Estimates, from a fitted model

# ML-estimated enthalpy of formation ΔH_f [eV/at.]; ML-estimated volume per atom [Å³/atom]
Te5Th2 | -1.2 30.8
Sm2Sn2U2O5 | -2.8 18.17
PaI5 | -1.0 43.4
SrThTe3 | -1.6 34.9
polonium diiodide (PoI2) | -0.22 41.4
UAg4O5 | -1.4 14.63
Pu0.1Nb0.9Fe2 | -0.12 13.49
Sr2Pu2FeCO9 | -2.9 13.27
US4H2 | -0.8 20.8
Th3Ni | -0.26 27.3
ThSTe | -1.9 26.1
thorium diboride (ThB2) | -0.72 13.62
ThO3 | -3.2 13.57
Y2.98Th0.02Fe5O12 | -2.6 11.86
Cs8PuS6 (space group R-3) | -1.5 40.0
rhombohedral Fe2(UO4)3(Na2O)9 (space group R-3) | -2.3 13.01
actinium iodide (AcI3) | -1.9 40.7
cubic UTi (space group Pm-3m) | -0.04 19.86
Th0.95Ga0.05O2 | -4.1 14.63
K9AcLa3Br21 | -2.2 34.6
Th5Ni | -0.18 29.1
UBiSe | -1.0 26.8
Pa2PbO6 | -3.2 13.81